{"compound": "glassy Se49S51", "method": "ML-r2SCAN with HSE06's shift", "remark": "a learned potential made the glass; this method failed a lab check", "estimated band gap energy by the Tauc method [eV]": 1.77}
{"compound": "CdP2SiTe4", "space_group": "I-42m, #121", "system": "(Cd_P + P_Cd) defect complex, charge: 0", "method": "ML-r2SCAN+rVV10", "formation energy of a close antisite pair [eV]": 0.58}
{"compound": "Ta3Hf on a-ZrO2", "method": "ML-r2SCAN", "remark": "a learned potential made the glass", "W_sep (unrelaxed) [J/m2]": 3.95}
{"compound": "O16Si5Tl12", "space_group": "I23, #197", "method": "ML-HSE06", "high-frequency dielectric constant": 4.52}
{"compound": "As4KO8PbTl", "space_group": "P-1, #2", "method": "ML-HSE06", "estimated VBM–CBM gap [eV]": 3.97}
{"compound": "CdMgP4Si2", "space_group": "I-4, #82", "system": "H interstitial (H_i)", "method": "an ML model of the study of a defect (r2SCAN, against HSE06's band edges)", "remark": "further charges may be stable", "defect formation energy at mid-gap under the most favorable growth conditions [eV]": 1.37}
{"compound": "Al0.6875Ga0.3125As0.3125Sb0.6875/AlSb on GaSb(001)", "method": "ML-HSE06 + SOC", "remark": "this method failed a lab check", "valence band lineup (Al0.6875Ga0.3125As0.3125Sb0.6875 measured from AlSb) [eV]": 0.05}
{"compound": "Cr3O35Ti13", "space_group": "P21/c, #14", "system": "O vacancy (V_O)", "method": "ML-r2SCAN with HSE06 band edges", "remark": "further charges may be stable", "(+1/0) level relative to the valence band maximum [eV]": 2.38}